Rough figures, taken from calculations and perturbed at random

- monoclinic ZrO2, H_i interstitial beside an extra, interstitial F atom: approximate HSE06 (remark: F_i–H_i can rearrange into a lower defect) +1/0 thermodynamic level (from VBM) 0.67 eV
- theta-Al2O3 (space group C2/m), complex of H at an interstitial site and interstitial H at nearest-neighbour separation: approximate HSE06 energy gain upon H_i(-1) + H_i(-1) → H_i–H_i(-2) 0.07 eV
- alpha-quartz SiO2, complex of a Ga atom occupying a Si site and Ge substituting for Si: approximate HSE06 binding energy (positive if they attract) (Fermi level at the conduction band's bottom) -0.2 eV
- HfZrO4 (space group Pc), Sr replacing a Hf atom next to Sr on the Hf site, an ordered alloy: approximate HSE06 (remark: the host may rearrange around Sr_Hf–Sr_Hf(+1); a lower state of Sr_Hf–Sr_Hf(+1) may be missing; the host may rearrange around Sr_Hf(+1)) binding energy (positive if they attract) (Sr_Hf(0) + Sr_Hf(+1) → Sr_Hf–Sr_Hf(+1)) 1.23 eV
- monoclinic HfO2, C_O substitution next to Ca in place of one Hf atom: approximate HSE06 (remark: the host may rearrange around C_O–Ca_Hf(+4); the host may rearrange around C_O(+6); C_O(+6) may not be converged) pair binding energy at total charge +4 3.19 eV
- wurtzite GaN (space group P63mc), B-on-Ga substitution as a nearest neighbour of Cd at a site normally held by Ga: approximate HSE06 binding energy with the Fermi level at mid-gap 0.38 eV
- quartz-type GeO2, first-neighbour pair formed by Al at a site normally held by Ge and Y at a site normally held by Ge: approximate HSE06 (remark: Al_Ge–Y_Ge can rearrange into a lower defect; Y_Ge can rearrange into a lower defect) binding energy (positive if they attract) (Al_Ge(-1) + Y_Ge(0) → Al_Ge–Y_Ge(-1)) 0.23 eV
- β-Ga2O3 (space group C2/m), F in place of one O atom paired with Hf on the Ga site: approximate HSE06 (remark: F_O–Hf_Ga(0) has rearranged away from the named sites; at or just beyond a band edge in HSE06) position of the +2/0 level above the VBM 3.58 eV
- 4H-SiC, F_i defect as a nearest neighbour of a vacant Si site: approximate HSE06 (remark: v_Si–F_i can rearrange into a lower defect) transition level above valence band (0/-1) 1.99 eV
- C (space group Fd-3m), P-on-C substitution adjacent to the C_i defect: approximate HSE06 (remark: the host may rearrange around P_C–C_i(-1)) binding energy (positive if they attract) (P_C(0) + C_i(-1) → P_C–C_i(-1)) 5.7 eV
- cubic Y2O3 (space group Ia-3), O interstitial with interstitial H as its nearest neighbour: approximate HSE06 energy lowering upon pairing, H_i(+1) + O_i(0) → H_i–O_i(+1) -0.12 eV
- bixbyite In2O3, F on O moving with a neighbouring V_O carrying total charge +3: approximate r2SCAN (remark: The guest and the vacancy have formal charges of one sign, so they may repel, and be kept together only by the definition) migration barrier (in all three dimensions) 1.41 eV